Estimated by a model fitted to DFT

{"compound": "tungstenite (tungsten disulphide)", "space_group": "P63/mmc, no. 194", "system": "(B_W + H_i) complex", "method": "ML-predicted HSE06 hybrid DFT", "remark": "shallow levels aren't counted", "(0/-) defect level below the bottom of the conduction band [eV]": 1.46}
{"compound": "CaF2", "space_group": "Fm-3m", "system": "interstitial Co next to interstitial Cu", "method": "surrogate HSE06 hybrid DFT", "remark": "shallow levels aren't counted", "(4+/3+) defect level below the bottom of the conduction band [eV]": 6.77}